Estimates for ideal, clean interfaces

{"formula": "MgAl2O4(110)/Ga2AsP(112) [zincblende (110)]", "xc": "ML-estimated r2SCAN+rVV10", "work of separation per unit area [J m⁻²]": 1.16}